Estimates for ideal, clean interfaces

| Compound | Functional | Remark | Work of separation [J/m²] |
|---|---|---|---|
| YSe(100) (Fm3̄m) on InP(100) (F4̄3m) | surrogate r2SCAN+rVV10 | this method failed a lab check: work of separation | 1.33 |
| V₅Si₃(100) (I4/mcm) on Hf(101̄0) (P6₃/mmc) | surrogate r2SCAN+rVV10 | - | 4.31 |
| Ti₂InN(0001) (P6₃/mmc) on TaO₂(110) (P4₂/mnm) | surrogate r2SCAN+rVV10 | - | 3.47 |
| AuSn₄(001) (Ccce) on RhTe(101̄0) (P6₃/mmc) | surrogate r2SCAN+rVV10 | - | 1.27 |
| YP(100) (Fm3̄m) on Ar(110) (Fm3̄m) | surrogate r2SCAN+rVV10 | this method failed a lab check: work of separation | 0.13 |
| Al(100) (Fm3̄m) on RuB₂(110) (Pmmn) | surrogate r2SCAN+rVV10 | - | 2.98 |
| TiAl(001) (P4/mmm) on Mn₅Ge₃(101̄0) (P6₃/mcm) | surrogate r2SCAN+rVV10 | - | 3.83 |
| P6/mmm CoSn(0001) on P63/mmc C(0001) | surrogate r2SCAN+rVV10 | - | 0.3 |
| I41/a AgTcO4(112) on R-3m RbDyO2(10-14) | surrogate r2SCAN+rVV10 | - | 0.9 |
| CrSb(101̄0) (P6₃/mmc) on Ho(101̄0) (P6₃/mmc) | surrogate r2SCAN+rVV10 | - | 2.46 |
| GdSb(100) (Fm3̄m) on Mo₂N(101) (I4₁/amd) | surrogate r2SCAN+rVV10 | - | 3.04 |
| Co₂FeAl(110) (Fm3̄m) on Ti₃AlN(110) (Pm3̄m) | surrogate r2SCAN+rVV10 | - | 4.59 |